To the reader: each result here is what a machine-learned model estimates the named functional would give, not a calculation or measurement. Some random noise has been added.

With exchange and correlation described by ML-DFT (r2SCAN), the bulk-to-interface segregation energy for Sb occupying one Si site at the interface of SiGe(001) with an overlayer of amorphous HfO₁.₂₂N₀.₅₂ (remark: an idealized interface; a learned potential made the glass) is -0.6 eV.
If you need the minimum segregation energy (interface minus semiconductor interior, at the most favourable site) for one vanadium atom in an interstitial position at the plane of contact between Pd₅B₂ and Si(111) (remark: an idealized interface), ML-DFT (r2SCAN) gives -1.4 eV.
ML-hybrid DFT (HSE06) puts the pair binding energy (neutral pair from neutral constituents, energy cost of separating the pair) for the chromium–chromium complex (Cr_Sc–Cr_i) in cubic Sc2O3 (Ia-3) at about 2.21 eV.
Next is an overlayer of CuZn(110) on Zr-ended 211 MAX-structured Zr₂SnC(0001) with 8.2 N atoms per square nanometre at the buried interface (remark: this method has passed no lab check, and failed one on pairs that react), where ML-r²SCAN+rVV10 puts the film-substrate work of separation (including relaxation, with the impurity remaining on the surface where it is more stable) at 2.1 J/m2.
For a system consisting of Pb(001) bonded to Fe2P-structured Pd₂Si(101̄1) with an amount of N equivalent to 1.43 ML in between (remark: not checked against measurements), the ML-DFT (r2SCAN) relaxed work of adhesion is 0.1 J/m2.
For the E_bind (energy released on pairing) for neutral defects for a pair made of yttrium replacing germanium and sodium replacing silicon in zinc-blende SiGe (F-43m, an ordered alloy), the ML-hybrid DFT (HSE06) value is about 3.5 eV.
At the ML-DFT (r2SCAN) level, the work of separation (relaxed separated slabs minus the joined interface, per unit area, with the impurity on its preferred side) for CuAu(101)/rock salt-structured NaF(001) with 7.2 atoms/nm² of C between film and substrate (remark: not checked against measurements) is about 0.1 J/m2.
